Machine-learning estimates, not calculations

We ran ML-predicted r2SCAN+rVV10 on HoMg(110) [Pm-3m] deposited on Ni3N(11-21) [P6322] and found that its work of separation per unit area is 3.68 J/m^2.
When CuPd(110)/CaTiO3(001) is calculated with ML-predicted r2SCAN+rVV10 (remark: this method failed a lab check: a work of adhesion's change between two substrates), the interface separation energy is 1.17 J/m^2.
We ran ML-predicted r2SCAN+rVV10 on Sr(111) on WSi-ended W5Si3(110) (W5Si3 structure) (remark: this method has passed no lab check, and failed one on pairs that react) and found that its interface separation energy is 2.06 J/m^2.
We ran ML-predicted r2SCAN+rVV10 on PdHg(101) [P4/mmm] deposited on NiPS3(001) [C2/m] (remark: this method failed a lab check: work of separation) and found that its work of separation per unit area is 0.69 J/m^2.
We ran ML-predicted r2SCAN+rVV10 on Cu(001)/Y2SiO5(−111) (remark: this method failed a lab check: a work of adhesion's change between two substrates) and found that its interface separation energy is 1.06 J/m^2.
When TaIr3(111) [Pm-3m] deposited on AgI(111)B [F-43m] is calculated with ML-predicted r2SCAN+rVV10 (remark: this method failed a lab check: work of separation), the work of separation per unit area is 1.45 J/m^2.
We ran ML-predicted r2SCAN+rVV10 on SrMg(110) [Pm-3m] deposited on NaErS2(10-14) [R-3m] (remark: this method failed a lab check: work of separation) and found that its work of separation per unit area is 0.97 J/m^2.
We ran ML-predicted r2SCAN+rVV10 on NiSi2(110) [Fm-3m] deposited on TiO2(101) [P42/mnm] (remark: this method failed a lab check: work of separation) and found that its work of separation per unit area is 0.96 J/m^2.
We ran ML-predicted r2SCAN+rVV10 on P21/m TaSe3(001) on Fm-3m LaTe(100) and found that its work of separation per unit area is 1.5 J/m^2.
We ran ML-predicted r2SCAN+rVV10 on P63/mmc MoS2(0001) on Fd-3m MgAl2O4(111) and found that its work of separation per unit area is 0.78 J/m^2.
When P6/mmm La10Si8O3(10-10) on P63/mmc Dy(10-10) is calculated with ML-predicted r2SCAN+rVV10, the work of separation per unit area is 1.92 J/m^2.
We ran ML-predicted r2SCAN+rVV10 on SrHg(100) [Pm-3m] deposited on Li2S(110) [Fm-3m] (remark: this method failed a lab check: work of separation) and found that its work of separation per unit area is 0.83 J/m^2.
When Na(110) [Im-3m] deposited on TaN(10-10) [P-62m] is calculated with ML-predicted r2SCAN+rVV10, the work of separation per unit area is 1.78 J/m^2.
We ran ML-predicted r2SCAN+rVV10 on TmAu(111) [Pm-3m] deposited on NbB2(0001) [P6/mmm] and found that its work of separation per unit area is 3.54 J/m^2.
We ran ML-predicted r2SCAN+rVV10 on Cmcm LaRh(111) on Imm2 Cu2SnTe3(010) and found that its work of separation per unit area is 1.8 J/m^2.
When RuGe(100) [P213] deposited on BaAgSb(10-10) [P63/mmc] is calculated with ML-predicted r2SCAN+rVV10, the work of separation per unit area is 1.36 J/m^2.
When PtTe2(0001) [P-3m1] deposited on Ti2InN(0001) [P63/mmc] is calculated with ML-predicted r2SCAN+rVV10, the work of separation per unit area is 2.46 J/m^2.
When Ta4N5(100) [I4/m] deposited on TaTe4(100) [P4/mcc] is calculated with ML-predicted r2SCAN+rVV10, the work of separation per unit area is 1.32 J/m^2.
When Ama2 Sr2SnS4(010) on Fd-3m Lu2Sn2O7(110) is calculated with ML-predicted r2SCAN+rVV10, the work of separation per unit area is 1.03 J/m^2.
We ran ML-predicted r2SCAN+rVV10 on P63/m Nb3S4(10-10) on R-3c LaCuO3(11-20) and found that its work of separation per unit area is 2.62 J/m^2.
When Pm-3m YB6(110) on Pm-3m Ti3InN(100) is calculated with ML-predicted r2SCAN+rVV10, the work of separation per unit area is 3.89 J/m^2.
We ran ML-predicted r2SCAN+rVV10 on NbPd3(001) [I4/mmm] deposited on PtSn2(111) [Fm-3m] and found that its work of separation per unit area is 2.55 J/m^2.
We ran ML-predicted r2SCAN+rVV10 on Pnma Ni2Ge(101) on Fm-3m ThN(100) and found that its work of separation per unit area is 2.75 J/m^2.
We ran ML-predicted r2SCAN+rVV10 on Rh(110) [Fm-3m] deposited on Ti2GaN(0001) [P63/mmc] and found that its work of separation per unit area is 6.15 J/m^2.